Estimates, from a fitted model

Each compound, then its ML-estimated χ [electron-volts]
CH₆NGeCl₃ 2.88
LiGa₃Te₂Se₆ 3.94
RuS₁.₈₆Sb₀.₁ 4.49
P₂S₅ 3.61
silver telluride (Ag₀.₃₁Te₀.₆₉) 4.28
sodium lithium magnesium chloride (NaLi₃MgCl₆) 1.03
O₂SbH₄RuS₃N 4.18
SnCNCl3F6 4.22
CdH4Ge2N4Cl2 3.35
monoclinic CH₆NPdCl₃ (#7) 3.98
trigonal MgCu₂GeSe₄ (#144) 4.29
iron selenide (Fe₂Se₃) 4.33
tetragonal lithium cerium nitride (Li₂CeN₂) (#139) 1.69
H₈AuC₂O₂IN₄ 3.62
BaNa₀.₇Ag₁.₃SnSe₄ 3.87
EuS₀.₇Te₀.₃ 2.73